Zn2RhLi (Cmcm) by ML-DFT-r2SCAN => rigidity modulus 34.6 GPa
Pd2PuLaAs2O2 (P4mm) by ML-DFT-r2SCAN => rigidity modulus 36.9 GPa
CaPt3 (Pm-3m) by ML-r2SCAN+rVV10 => rigidity modulus 65 GPa
AgKF2 (P63/mmc) by ML-DFT-r2SCAN => rigidity modulus 11.1 GPa